Learned estimates of DFT results for known or invented materials (not first-principles results).

Crystal & Symmetry & Theory & Result \\
\hline
Mo$_6$Zn$_3$Nb$_2$O$_{26}$ & Pmmn, orthorhombic & ML-r2SCAN+rVV10 & average linear thermal expansion coefficient at room temperature 6.9 ppm/K \\
Sr3Zr3Sc2O12 & Pmc21 & ML-r2SCAN meta-GGA & average linear thermal expansion coefficient at room temperature 8.3 ppm/K \\
NdLiP$_4$O$_{12}$ & C2/c, monoclinic & ML-r2SCAN meta-GGA & average linear thermal expansion coefficient at room temperature 8.5 ppm/K \\
Al$_2$Te$_3$ & Pc, monoclinic & ML-r2SCAN+rVV10 & average linear thermal expansion coefficient at room temperature 9.3 ppm/K \\
ZnCoMn$_2$ & P1, triclinic & ML-r2SCAN, quasi-harmonic to first order & average linear CTE at room temperature (r2SCAN) 14.5 ppm/K \\
GaCo$_6$Ge & P$\bar{6}$m2, hexagonal & ML-r2SCAN meta-GGA & average linear thermal expansion coefficient at room temperature 15.1 ppm/K \\
AlMo$_4$C$_3$ & P6$_3$/mmc, hexagonal & ML-r2SCAN, quasi-harmonic to first order & average linear CTE at room temperature (r2SCAN) 6.6 ppm/K \\
YMn9Ge3B5 & P4mm & ML-r2SCAN meta-GGA & average linear thermal expansion coefficient at room temperature 11.1 ppm/K \\
FeMn$_2$Sc$_3$C$_3$ & Cmmm, orthorhombic & ML-r2SCAN, quasi-harmonic to first order & average linear CTE at room temperature (r2SCAN) 7.8 ppm/K \\
Al$_8$V$_5$ & Fmm2, orthorhombic & ML-r2SCAN, quasi-harmonic to first order & average linear CTE at room temperature (r2SCAN) 10.8 ppm/K \\
HfCu$_2$K$_2$Te$_4$ & C222, orthorhombic & ML-r2SCAN meta-GGA & average linear thermal expansion coefficient at room temperature 21.9 ppm/K \\
Al$_4$Pt$_2$Co & R$\bar{3}$m, rhombohedral & ML-r2SCAN, quasi-harmonic to first order & average linear CTE at room temperature (r2SCAN) 8.7 ppm/K \\
FeLiNa$_2$F$_6$ & Fm$\bar{3}$m, cubic & ML-r2SCAN, quasi-harmonic to first order & average linear CTE at room temperature (r2SCAN) 34.3 ppm/K \\
PbSeO$_3$ & R3m, rhombohedral & ML-r2SCAN+U & average linear thermal expansion coefficient at room temperature 17.0 ppm/K \\
SnHfO4 & P2/m & ML-r2SCAN, quasi-harmonic to first order & average linear CTE at room temperature (r2SCAN) 3.4 ppm/K \\
BiSn$_6$Fe$_4$Sb & R$\bar{3}$, rhombohedral & ML-r2SCAN, quasi-harmonic to first order & average linear CTE at room temperature (r2SCAN) 14.7 ppm/K \\
Pt$_2$Ga$_2$VNbC$_2$ & Pmma, orthorhombic & ML-r2SCAN, quasi-harmonic to first order & average linear CTE at room temperature (r2SCAN) 8.7 ppm/K \\
Ni$_2$Ir$_7$ & P$\bar{3}$1m, trigonal & ML-r2SCAN, quasi-harmonic to first order & average linear CTE at room temperature (r2SCAN) 7.6 ppm/K \\
ZnPt$_2$Ca & R$\bar{3}$m, rhombohedral & ML-r2SCAN, quasi-harmonic to first order & average linear CTE at room temperature (r2SCAN) 12.1 ppm/K \\
SnIn$_2$CdN$_4$ & I$\bar{4}$2m, tetragonal & ML-r2SCAN+rVV10 & average linear thermal expansion coefficient at room temperature 3.6 ppm/K \\
AlInMg$_2$ & P4/mmm, tetragonal & ML-r2SCAN, quasi-harmonic to first order & average linear CTE at room temperature (r2SCAN) 22.1 ppm/K \\
CeRb$_4$O$_4$ & P$\bar{1}$, triclinic & ML-r2SCAN, quasi-harmonic to first order & average linear CTE at room temperature (r2SCAN) 19.9 ppm/K \\
Hf2FeGeB & Pmma & ML-r2SCAN, quasi-harmonic to first order & average linear CTE at room temperature (r2SCAN) 7.5 ppm/K \\
HfSi & Pnma, orthorhombic & ML-r2SCAN meta-GGA & average linear thermal expansion coefficient at room temperature 7.3 ppm/K \\
Ta7Cu10 & Cmce & ML-r2SCAN, quasi-harmonic to first order & average linear CTE at room temperature (r2SCAN) 9.3 ppm/K \\
AgCu$_3$ & Pmmn, orthorhombic & ML-r2SCAN meta-GGA & average linear thermal expansion coefficient at room temperature 17.8 ppm/K \\
Mg$_{14}$YSb & Pccm, orthorhombic & ML-r2SCAN, quasi-harmonic to first order & average linear CTE at room temperature (r2SCAN) 19.6 ppm/K \\
Sn$_2$Na$_2$Se$_3$ & P2$_1$3, cubic & ML-r2SCAN, quasi-harmonic to first order & average linear CTE at room temperature (r2SCAN) 28.0 ppm/K \\
ZnCu$_3$O$_4$ & P2/c, monoclinic & ML-r2SCAN, quasi-harmonic to first order & average linear CTE at room temperature (r2SCAN) 10.1 ppm/K \\
Y3Hf4N6 & Pmn21 & ML-r2SCAN, quasi-harmonic to first order & average linear CTE at room temperature (r2SCAN) 6.4 ppm/K \\
Hf3Ti18N4 & Cm & ML-r2SCAN, quasi-harmonic to first order & average linear CTE at room temperature (r2SCAN) 6.8 ppm/K \\
ZnNbGeAsO$_9$ & P2/m, monoclinic & ML-r2SCAN, quasi-harmonic to first order & average linear CTE at room temperature (r2SCAN) 6.3 ppm/K \\